Read every value below as a machine-learned estimate of what the stated method would give, not as a calculation or measurement. Some random noise has been added.

This section concerns a substitutional Te impurity complexed with Mo in an interstitial position in diamond cubic Si (Fd3̄m, #227), whose binding energy Eb for neutral defects (positive means attraction) in estimated HSE06 hybrid DFT is 0.43 eV.
The pair binding energy (neutral pair from neutral constituents, positive if bound) obtained with estimated HSE06 hybrid DFT for a Mg–C defect pair (Mg_Si–Cᵢ) in zinc blende SiGe (an ordered alloy) is about 1.3 eV.
Going by estimated r2SCAN meta-GGA, the dopant segregation energy (best interface site relative to the semiconductor interior, negative if the interface is preferred) for substitutional Te at the boundary between Ge(111) and a film of YC2 (relaxed from COD 1532420) (remark: an idealized interface) should be -2.6 eV.
The estimated HSE06 hybrid DFT value of the pairing energy for neutral defects (energy cost of separating the pair) for Mn on Si's site next to interstitial Li in zinc-blende SiGe (F-43m, an ordered alloy) is 1.95 eV.
For the interfacial segregation energy (energy at the preferred interface site, taking the semiconductor interior as zero) for Se occupying one Si site at the interface of Si(001) with an overlayer of Sn0.6Zn0.4O1.6 (remark: an idealized interface; a learned potential made the glass), the estimated r2SCAN meta-GGA value is -1.7 eV.
In estimated HSE06 hybrid DFT, the binding energy (positive if they attract) (between neutral defects) associated with the vacancy-La pair (VB–LaB) in zincblende BN is 2.3 eV.
The predicted association energy (positive means attraction) for neutral pair from neutral constituents for the Pd-Ta pair (Pd_i–Ta_i) in α-germanium, using estimated HSE06 hybrid DFT, is 0.82 eV.
Going by estimated HSE06 hybrid DFT, the E_bind for neutral defects (isolated defects minus complex) for the Au_i–S_i complex in α-Ge should be about 0.74 eV.
Within estimated HSE06 hybrid DFT, the binding energy of the added interstitial for one Au atom in an interstitial position trapped by the vacancy-dopant cluster SV in α-Ge (remark: all defects neutral) comes to about 4.0 eV.
Using estimated HSE06 hybrid DFT, we find that the pairing energy for neutral pair from neutral constituents (energy cost of separating the pair) for a complex of Co in an interstitial position and Hf in an interstitial position (Co_i–Hf_i) in Ge is about 1.4 eV.
The estimated r2SCAN meta-GGA number for the segregation energy (energy change on moving the dopant from inside the semiconductor to its most stable interface site) of an interstitial F atom at the interface that Si(111) forms with TiGe2 (remark: an idealized interface) is -1.11 eV.
Checked the estimated r2SCAN meta-GGA segregation energy (dopant energy at the best interface site minus that inside the semiconductor) for a single Zn interstitial where Ba0.8La0.2O1.1 meets Si(001) (remark: an idealized interface; a learned potential made the glass) and got -1.2 eV.
In the estimated r2SCAN meta-GGA description of the Ga-on-Si substitution in the interfacial region of Al0.6Ti0.4O1.7/Si(001) (remark: an idealized interface; a learned potential made the glass), the best-site segregation energy (interface minus semiconductor interior) is 0.3 eV.
Estimated HSE06 hybrid DFT | a Sb–Pt defect pair (Sb_{Te}–Pt_{i}) in zinc-blende ZnTe | binding energy (positive if they attract) (between neutral defects) | about 2.09 eV
The estimated HSE06 hybrid DFT prediction for the pairing energy (neutral defects, isolated defects minus complex) of the gold interstitial paired with hafnium incorporated on the titanium sublattice (Au_i–Hf_Ti) in rutile TiO2 (P42/mnm) is 0.46 eV.
